To the reader: each result here is what a machine-learned model estimates the named functional would give, not a calculation or measurement. Some random noise has been added.

Our ML-predicted r2SCAN estimate of the interfacial segregation energy for C substituting for Si at an interface site in the amorphous La0.8Si0.2O1.6/Si(001) stack (remark: an idealized interface; a learned potential made the glass) is -0.8 eV.
As for C54-type TiSi2(010) covered first with Cl at 0.81 monolayer coverage and then with Ta(110) (remark: this method has passed no lab check, and failed one on pairs that react), the interfacial work of separation (both surfaces relaxed, impurity retained by the one that binds it more strongly) with ML-predicted r2SCAN+rVV10 comes out at about 0.4 J/m².
The table lists the ML-predicted r2SCAN segregation energy (final minus initial energy as the dopant leaves the semiconductor interior for the best interface site) for RhIn on Si(001) with Sn substituting for Si at the interface (remark: an idealized interface) as about -0.5 eV.
Entry for the Bi-on-Si substitution at the junction of WC and Si(001) (remark: an idealized interface): ML-predicted r2SCAN segregation energy (negative when the best interface site is more stable than a site inside the semiconductor) = about -1.3 eV.
The entry for Pt(001) in contact with WO3(010) (monoclinic tungsten trioxide structure) across an interface containing 3.6e14 S atoms per square centimetre (remark: not checked against measurements) records the ML-predicted r2SCAN work of separation (relaxed separated slabs minus the joined interface, per unit area, with the impurity on its preferred side) as 0.17 J/m2.
Within ML-predicted r2SCAN, the relaxed interfacial work of separation for Zn(0001)/NbB(111) (CrB structure) with a sheet density of 7.3e14 N atoms per cm² between film and substrate (remark: not checked against measurements) comes to 1.07 J/m².
